Learned estimates of DFT results for materials that may not exist (not calculations):

We ran ML-r²SCAN+rVV10 on AuZnSe (space group P1) (T/K = 300) and found that its 100 × κC/(κP + κC) is 5.3.
We ran ML-r2SCAN on CaO3 (space group Aea2) (at 300 K) and found that its 100 × κC/(κP + κC) is 13.4.
When Ca3Cr2O6 (space group I4/mmm) (T/K = 300) is calculated with ML-r²SCAN+U, the 100 × κC/(κP + κC) is 16.9.
We ran ML-r2SCAN on Ba3CaPdO6 (space group R-3c) (at 300 K) and found that its 100 × κC/(κP + κC) is 6.1.